Estimates for ideal, clean interfaces

surrogate r²SCAN+rVV10 run on tetragonal YB₄(100)/cubic GaP(110) junction (remark: this method failed a lab check: work of separation) finished: work of separation W_sep = 1.6 J m⁻²
surrogate r²SCAN+rVV10 run on hexagonal SrPd₅(0001)/cubic TbHg(111) junction finished: work of separation W_sep = 4.03 J m⁻²
surrogate r²SCAN+rVV10 run on Cmcm Zr3AlN(001) on R-3 CaPdF6(01-12) (remark: this method failed a lab check: work of separation) finished: work of separation W_sep = 6.85 J m⁻²
surrogate r²SCAN+rVV10 run on orthorhombic FeP₂(010)/orthorhombic SrBi₂Ta₂O₉(100) junction finished: work of separation W_sep = 1.46 J m⁻²
surrogate r²SCAN+rVV10 run on rhombohedral CdCN₂(011̄2)/orthorhombic AlO₂H(100) junction finished: work of separation W_sep = 0.48 J m⁻²
surrogate r²SCAN+rVV10 run on Pm-3m BaMoO3(100) on Pa-3 ZnSe2(100) (remark: this method failed a lab check: work of separation) finished: work of separation W_sep = 1.13 J m⁻²
surrogate r²SCAN+rVV10 run on cubic CoSi₂(111)/trigonal BaMg₂Sb₂(0001) junction (remark: this method failed a lab check: work of separation) finished: work of separation W_sep = 1.17 J m⁻²
surrogate r²SCAN+rVV10 run on tetragonal Bi₂O₂Se(103)/stannite Cu₂CdSnTe₄(101) junction finished: work of separation W_sep = 0.6 J m⁻²
surrogate r²SCAN+rVV10 run on tetragonal CuAu(110)/tetragonal AgLaOS(001) junction (remark: this method failed a lab check: work of separation) finished: work of separation W_sep = 1.66 J m⁻²
surrogate r²SCAN+rVV10 run on body-centered tetragonal In(101)/tetragonal ZnSnAs₂(101) junction (remark: this method failed a lab check: work of separation) finished: work of separation W_sep = 0.86 J m⁻²
surrogate r²SCAN+rVV10 run on tetragonal W₅Si₃(110)/orthorhombic AlTaO₄(010) junction (remark: this method failed a lab check: work of separation) finished: work of separation W_sep = 1.9 J m⁻²
surrogate r²SCAN+rVV10 run on tetragonal TaP(001)/cubic C(110) junction (remark: this method failed a lab check: work of separation) finished: work of separation W_sep = 5.99 J m⁻²
surrogate r²SCAN+rVV10 run on L21 Co₂MnSn(110)/cubic YSe(100) junction finished: work of separation W_sep = 1.86 J m⁻²
surrogate r²SCAN+rVV10 run on hexagonal Be(0001)/orthorhombic Ag₃PS₄(010) junction (remark: this method failed a lab check: work of separation) finished: work of separation W_sep = 0.88 J m⁻²
surrogate r²SCAN+rVV10 run on fcc Cu(110)/monoclinic Nb₆C₅(110) junction finished: work of separation W_sep = 3.66 J m⁻²
surrogate r²SCAN+rVV10 run on orthorhombic Ni₂Ge(100)/tetragonal SrWO₄(112) junction (remark: this method failed a lab check: work of separation) finished: work of separation W_sep = 0.98 J m⁻²
surrogate r²SCAN+rVV10 run on Cmcm YSi(010) on F-43m GaP(111)B (remark: this method failed a lab check: work of separation) finished: work of separation W_sep = 1.99 J m⁻²
surrogate r²SCAN+rVV10 run on I4/mcm Cr5B3(101) on F-43m NiMnSb(110) finished: work of separation W_sep = 3.73 J m⁻²
surrogate r²SCAN+rVV10 run on I41md TaAs(001) on I41/amd ScVO4(101) (remark: this method failed a lab check: work of separation) finished: work of separation W_sep = 2.15 J m⁻²
surrogate r²SCAN+rVV10 run on α-W(110)/orthorhombic Ru₄Si₃(001) junction finished: work of separation W_sep = 4.87 J m⁻²
surrogate r²SCAN+rVV10 run on hexagonal NbAu₂(101̄0)/cubic ScPt₃(100) junction finished: work of separation W_sep = 5.5 J m⁻²
surrogate r²SCAN+rVV10 run on I-42d CuGaSe2(101) on F-43m CuI(110) finished: work of separation W_sep = 0.48 J m⁻²
surrogate r²SCAN+rVV10 run on film of Pt₃Sn(111) on BaO(001) (remark: this method failed a lab check: a work of adhesion's change between two substrates) finished: work of separation W_sep = 1.02 J m⁻²
surrogate r²SCAN+rVV10 run on film of Nb(110) on ZnO(101̄0) (remark: this method failed a lab check: a work of adhesion's change between two substrates) finished: work of separation W_sep = 2.57 J m⁻²